# Machine-learning estimates for possibly hypothetical materials (not calculations)

When Tl3Ga9O2Se13 (space group P-6) is calculated with ML-r2SCAN meta-GGA, the electronic contribution to the dielectric constant is 6.56.

When TiGeO3 (space group P-43m) is calculated with ML-r2SCAN+U, the electronic contribution to the dielectric constant is 4.99.

We ran ML-HSE06 hybrid DFT on GaLiSeS (space group I212121) and found that its electronic contribution to the dielectric constant is 4.84.

We ran ML-HSE06 hybrid DFT on AgHf6YCa5S19 (space group P1) and found that its electronic contribution to the dielectric constant is 6.09.

We ran ML-r2SCAN meta-GGA on ordered Ba3ScAs1.5P1.5 (space group P21/c) and found that its optical dielectric constant calculated with r2SCAN is 7.63.

When ordered CaBe7Te6.4Se1.6 (space group P1) is calculated with ML-r2SCAN and r2SCAN+rVV10, the electronic contribution to the dielectric constant is 6.39.

When ZrBaS3 (space group Cmcm) is calculated with ML-HSE06 hybrid DFT, the electronic contribution to the dielectric constant is 7.18.

We ran ML-HSE06 hybrid DFT on ScZn3N3 (space group P63/mmc) and found that its electronic contribution to the dielectric constant is 6.95.

When LuFe7P8O32 (space group P1) is calculated with ML-r2SCAN+U and HSE06, the electronic contribution to the dielectric constant is 2.52.

When Ag2GdN2O6F3 (space group Pbcn) is calculated with ML-HSE06 hybrid DFT, the electronic contribution to the dielectric constant is 2.79.

We ran ML-r2SCAN meta-GGA on Ag2HgGeS4 (space group Pmn21) and found that its electronic contribution to the dielectric constant is 7.46.

We ran ML-r2SCAN meta-GGA on PaNaSe3 (space group R3c) and found that its electronic contribution to the dielectric constant is 8.1.

We ran ML-r2SCAN meta-GGA on YSbO4 (space group P21/c) and found that its optical dielectric constant calculated with r2SCAN is 3.95.

When Gd2SCl2F2 (space group C2/c) is calculated with ML-HSE06 hybrid DFT, the electronic contribution to the dielectric constant is 3.94.

When Be2Zn2Se5O (space group P-421m) is calculated with ML-r2SCAN meta-GGA, the optical dielectric constant calculated with r2SCAN is 6.54.

We ran ML-HSE06 hybrid DFT on MnRb2I4 (space group I4/mmm) and found that its electronic contribution to the dielectric constant is 3.32.

When Y3RbF10 (space group Fm-3m) is calculated with ML-HSE06 hybrid DFT, the electronic contribution to the dielectric constant is 2.28.

We ran ML-r2SCAN meta-GGA on Gd6TeO12 (space group R-3) and found that its electronic contribution to the dielectric constant is 4.07.

We ran ML-r2SCAN meta-GGA on C15H12O4 (space group P21) and found that its optical dielectric constant calculated with r2SCAN is 2.95.

When Sr2CaY3CuO8 (space group P-1) is calculated with ML-r2SCAN meta-GGA, the electronic contribution to the dielectric constant is 3.90.

We ran ML-HSE06 hybrid DFT on CaSr3O4 (space group Cmmm) and found that its electronic contribution to the dielectric constant is 3.36.

We ran ML-HSE06 hybrid DFT on Cd3SiO5 (space group P4/nmm) and found that its electronic contribution to the dielectric constant is 3.76.

We ran ML-r2SCANh on PbGa4O8 (space group C2/m) and found that its electronic contribution to the dielectric constant is 3.80.

When VBiO4 (space group Pnna) is calculated with ML-HSE06 hybrid DFT, the electronic contribution to the dielectric constant is 5.68.